Output of a DFT surrogate for materials that may not exist (not simulated directly):

We ran ML-r²SCAN with hybrid band edges on amorphous Zr0.7Al0.3O1.35N0.34/MoS2 monolayer (remark: a learned potential made the glass; this method failed a lab check) and found that its conduction-edge offset (Zr0.7Al0.3O1.35N0.34 relative to MoS2) is 1.73 eV.

When Pnma Ru2Si(010) on P63mc CdS(11-20) is calculated with ML-r²SCAN+rVV10 with HSE06 band edges (remark: this method failed a lab check), the Schottky barrier to the conduction band is 0.03 eV.

When Cd/InP(100) is calculated with ML-DFT (r2SCAN), the areal energy density of the interface is 0.52 J m⁻².

We ran ML-HSE06+SOC on an In0.75Al0.25As0.375Sb0.625/MgSe1−xTex (x = 0.75) heterostructure, pseudomorphic on GaSb(001) (remark: this method failed a lab check) and found that its conduction-band edge of MgSe0.25Te0.75 above that of In0.75Al0.25As0.375Sb0.625 is 0.95 eV.

We ran ML-hybrid DFT (HSE06) on the (20-1) facet of GeSiON2 (Cm, No. 8) (from the bulk band edges) and found that its VBM depth below vacuum is 8.46 eV.

We ran ML-DFT (r2SCAN) on I in Cu at 750 K and found that its free energy of solute segregation to grain boundaries is -1.27 eV.

We ran ML-DFT (r2SCAN) on the (010) facet of Ca2TlPb5 (Pbam, No. 55) and found that its γ_surf is 0.47 J m⁻².

We ran ML-r²SCAN+rVV10 on amorphous Zn94Ta3N3 oxide (remark: a learned potential made the glass) and found that its formation energy per atom (E_form) is -1.64 eV atom⁻¹.

We ran ML-hybrid DFT (HSE06) on BaSeO3 (R3m) and found that its estimated VBM–CBM gap is 4.55 eV.

We ran ML-DD-r²SCANH with spin-orbit coupling on NaBi3Se5 (C2/c, No. 15) and found that its estimated VBM–CBM gap is 0.91 eV.

We ran ML-r²SCAN+rVV10 on non-crystalline Te73As23Se4 (remark: a learned potential made the glass) and found that its mass density (ρ) is 5.50 g/cm^3.

When a neutral selenium vacancy defect in Na2HgSnSe4 (I-42m, No. 121) (at the Se-rich extreme) is calculated with ML-r²SCAN+rVV10, the formation enthalpy is 1.39 eV.

We ran ML-hybrid DFT (HSE06) on the (0001) facet of MnTiO3 (R-3, No. 148) (from the bulk band edges) and found that its VBM depth below vacuum is 5.13 eV.

We ran ML-DFT (r2SCAN) on Ba4La3Zn (Pmm2) and found that its plasma frequency ωp is 1.49 eV.

We ran ML-hybrid DFT (HSE06) on Ba2SrWO6 (C2/m, No. 12) and found that its optical dielectric constant is 3.91.

When AgCsGa2Te4 (I-4, No. 82) (at a temperature of 300 K) is calculated with ML-r²SCAN+rVV10, the kL (no isotope scattering) is 0.71 W/(m·K).

When Sc6MnNi5 (Cmmm) is calculated with ML-rev-vdW-DF2, the estimated VBM–CBM gap is 0.00 eV.

We ran ML-DFT (r2SCAN) on Cu2Ge (I4/mmm) and found that its estimated VBM–CBM gap is 0.00 eV.

When the (111) facet of YMgNi4 (F-43m, No. 216) is calculated with ML-RPBE, the RPBE-calculated hydrogen adsorption energy ΔE_H* is -0.76 eV.

When BaIn(BO3)F2 (P63/m, No. 176) is calculated with ML-DFT (r2SCAN), the static relative permittivity is 11.0.

We ran ML-hybrid DFT (HSE06) on Rb3GdMgThO6 (C2, No. 5) and found that its estimated VBM–CBM gap is 4.84 eV.

When HoMg2SbO6 (P-1) is calculated with ML-hybrid DFT (HSE06) (remark: 4f levels left out), the estimated VBM–CBM gap is 5.03 eV.

When the (01-18) facet of CrNi4Ga2Al (R-3m, No. 166) is calculated with ML-DFT (r2SCAN), the electron work function is 4.74 eV.

When the Ba2Nb5O9(001)/Ca3AsN(100) interface is calculated with ML-r²SCAN+rVV10 (remark: this method failed a lab check), the interface separation energy is 1.65 J m⁻².